Estimates, from a fitted model

Columns: ML-estimated band gap [electron-volts]; ML-estimated bulk modulus [gigapascals]
PbBi0.32Sb1.68Te4 is 0.22, 39.4
Bi2O2.25Se0.75 is 1.14, 75
CaAu2Cl8 is 2.47, 13.1
Zn0.96Cu0.04MoO4 is 3.29, 88
BAs0.26Sb0.74 is 1.50, 119
TlGaTe3 is 0.74, 23.9
Li2GeSO6 is 6.37, 63
Li2CuSn3S8 is 1.24, 56
Na2CoBr4 is 3.34, 17.3
Tl4BaS3 is 1.75, 25.0
Cs2YbCl3.9O0.1 is 2.98, 20.0
Bi0.98Sm1.02ZnTe4 is 0.54, 35.9
SrCa2SO6 is 5.98, 86
Ba2InScTe5 is 1.23, 31.9
Cs3Li9(PS4)4 is 3.70, 26.5
Cs4CaNi3F12 is 5.08, 43.2
Be2CoPO6 is 3.20, 115
GdWBrO4 is 3.56, 65
Sr3Mo3IO8 is 1.01, 112
LiZn2InSe4 (#121) is 2.47, 48.0
K2Ag2GeO4 is 2.71, 44.4
PrGaSe3 is 1.70, 58
Mn3ReAg2F12 is 4.47, 66
Na2TiSnO5 is 3.86, 89
Na3Ta2SiTe11 is 0.86, 20.1
FeC2N2O2 is 3.38, 42.3
Cr0.15Ga0.85Cl3O9 is 4.30, 17.8
V2CrI2O13 is 2.00, 38.0
Ag2GeWO6 (#146) is 2.90, 77
Sb2W3O11 is 2.69, 59
SBr4 is 2.40, 8.6
Tl8Bi21As19Pb4S68 is 1.25, 31.8